Estimates for ideal, clean interfaces

surrogate r2SCAN+rVV10 gives the rhombohedral LaCuO₃(101̄4)/orthorhombic hafnium monosilicide (110) interface a work of interfacial separation of 3.89 J/m^2. surrogate r2SCAN+rVV10 predicts that the cubic scandium trialuminide (110)/orthorhombic lanthanum scandate (100) interface (remark: this method failed a lab check: work of separation) has a work of interfacial separation of 1.96 J/m^2. surrogate r2SCAN+rVV10 gives Fm-3m Al(111) on P21/c Ba2TiO4(001) (remark: this method failed a lab check: work of separation) a work of interfacial separation of 0.82 J/m^2. surrogate r2SCAN+rVV10 gives Pm-3n Nb3Au(110) on Pnma PtSi(101) a work of interfacial separation of 4.13 J/m^2.